Output of a DFT surrogate for known or invented materials (not simulated directly).

## tetragonal Co2Fe2Ga4Al4Zr in I4/mmm
ML-DFT-r2SCAN results
rms band velocity at the Fermi level: 2.76 ×10⁵ m/s

## monoclinic Y6Si2Se3S in C2/m
ML-DFT-r2SCAN results
rms band velocity at the Fermi level: 7.05 ×10⁵ m/s

## orthorhombic NiNb2 in Fmmm
ML-DFT-r2SCAN results
rms band velocity at the Fermi level: 4.09 ×10⁵ m/s

## tetragonal PdBa2La3 in P4/m
ML-DFT-r2SCAN results
rms band velocity at the Fermi level: 2.36 ×10⁵ m/s

## rhombohedral In2MnSe2Te2 in R3m
ML-r2SCAN+rVV10 results
rms band velocity at the Fermi level: 2.29 ×10⁵ m/s

## monoclinic Bi2Ag in P21/c
ML-DFT-r2SCAN results
rms band velocity at the Fermi level: 7.9 ×10⁵ m/s

## monoclinic Ag2SiPt in Cm
ML-DFT-r2SCAN results
rms band velocity at the Fermi level: 8.1 ×10⁵ m/s

## tetragonal Ag2ZnP2 in I4/mmm
ML-DFT-r2SCAN results
rms band velocity at the Fermi level: 7.52 ×10⁵ m/s

## tetragonal Ga2ZnCoCa in P4/mmm
ML-DFT-r2SCAN results
rms band velocity at the Fermi level: 4.36 ×10⁵ m/s

## orthorhombic AlZnCuHf in Pmmm
ML-DFT-r2SCAN results
rms band velocity at the Fermi level: 5.54 ×10⁵ m/s

## hexagonal RhNbP in P-62m
ML-DFT-r2SCAN results
rms band velocity at the Fermi level: 2.01 ×10⁵ m/s

## monoclinic Ga3VSc2Ge2 in C2/m
ML-DFT-r2SCAN results
rms band velocity at the Fermi level: 3.17 ×10⁵ m/s